Output of a DFT surrogate for known or invented materials (not calculations):

We ran ML-r2SCAN on Sr3ReH7 (P63/mmc) and found that its electron mass (in the ab plane) is 1.4 m_e.
We ran ML-r2SCAN on Hg6Ge2O7 (P-3) and found that its electron mass (in the ab plane) is 0.4 m_e.
We ran ML-r2SCAN on BaSrMg4H12 (R3) and found that its electron mass (in the ab plane) is 0.7 m_e.
When TlBaAs (P63/mmc) is calculated with ML-r2SCAN+rVV10, the electron mass (in the ab plane) is 0.28 m_e.